Sn5Si11 (P1), Sb incorporated on the Sn sublattice (Sb_Sn) by ML-DD-RSH-CAM (remark: further charges may be stable) → transition level above valence band (0/-1) 1.1 eV